formula & symmetry & theory & predicted band gap [eV] \\
\hline
triclinic PbY$_{2}$(SeO$_{3}$)$_{4}$ & P1 & ML-r2SCAN & 4.3 \\